Neural-network predictions for possibly hypothetical materials (not simulated directly):

| crystal | functional | remark | Schottky barrier Φ_n [eV] |
|---|---|---|---|
| hexagonal Ta₂GaC (0001) contact on X₁-La₂SiO₅ (100) | ML-r2SCAN+rVV10 with HSE06 band edges | this method failed a lab check | 1.84 |
| rhombohedral MoB₂ (10-14) contact on tetragonal GeO₂ (100) | ML-r2SCAN+rVV10 with HSE06 band edges | this method failed a lab check | 0.11 |
| fcc Ni (100) contact on orthorhombic MoO₃ (100) | ML-r2SCAN+rVV10 with HSE06 band edges | this method failed a lab check | 0.22 |
| Cmmm Ta5B6(111) on I41/amd TiO2(101) | ML-r2SCAN+rVV10 with HSE06 band edges | this method failed a lab check | 0.19 |